Surrogate-model predictions

Cl on C's site next to Nb on C's site in 4H-SiC (space group P63mc) was studied in ML-HSE06 (remark: shallow levels aren't counted), where its location of ε(0/-1) above the valence band edge equals 2.96 eV.
In on Ga's site next to Re on Ga's site in wurtzite GaN was studied in ML-estimated HSE06, where its binding energy (positive if they attract) (Fermi level at mid-gap) equals 0.07 eV.